Estimated by a model fitted to DFT

We ran ML-predicted r²SCAN+rVV10 on the NbAu₂ (112̄0)/TiO (201̄) interface and found that its work per unit area to separate the interface into two free surfaces is 2.87 J/m^2. We ran ML-predicted r²SCAN+rVV10 on P-3m1 Co2AlSi2(01-11) on Fd-3m LaPt2(111) and found that its work per unit area to separate the interface into two free surfaces is 2.84 J/m^2. When the interface between Bi (0001) and trigonal boria-structured B₂O₃ (011̄1) is calculated with ML-predicted r²SCAN+rVV10 (remark: this method failed a lab check: a work of adhesion's change between two substrates), the reversible work per unit area to separate the interface into two free surfaces is 0.2 J/m^2. When the YGe (001)/LaSe (100) interface is calculated with ML-predicted r²SCAN+rVV10, the work per unit area to separate the interface into two free surfaces is 1.08 J/m^2. We ran ML-predicted r²SCAN+rVV10 on the RuO₂ (110)/BaS (100) interface (remark: this method failed a lab check: work of separation) and found that its work per unit area to separate the interface into two free surfaces is 0.96 J/m^2. When the CuMnAs (001)/Ti₂O (101̄0) interface is calculated with ML-predicted r²SCAN+rVV10, the work per unit area to separate the interface into two free surfaces is 3.82 J/m^2. When Fm-3m Pb(111) on P63/mcm Nb5N6(0001) is calculated with ML-predicted r²SCAN+rVV10, the work per unit area to separate the interface into two free surfaces is 1.62 J/m^2. When Fm-3m TaC(100) on Pnma SrCaGe(101) is calculated with ML-predicted r²SCAN+rVV10 (remark: this method failed a lab check: work of separation), the work per unit area to separate the interface into two free surfaces is 1.26 J/m^2. When Cmc21 Cs2S3(010) on P-4m2 Ga2AsP(001) [zincblende (100)] is calculated with ML-predicted r²SCAN+rVV10, the work per unit area to separate the interface into two free surfaces is 0.62 J/m^2. When Fd-3m LaRu2(110) on P-43m Cu3TaSe4(100) is calculated with ML-predicted r²SCAN+rVV10 (remark: this method failed a lab check: work of separation), the work per unit area to separate the interface into two free surfaces is 1.62 J/m^2. We ran ML-predicted r²SCAN+rVV10 on the GaTe (201̄)/NaRhO₂ (0001) interface and found that its work per unit area to separate the interface into two free surfaces is 0.46 J/m^2. We ran ML-predicted r²SCAN+rVV10 on the CuAlTe₂ (001)/CsCl (110) interface and found that its work per unit area to separate the interface into two free surfaces is 0.22 J/m^2.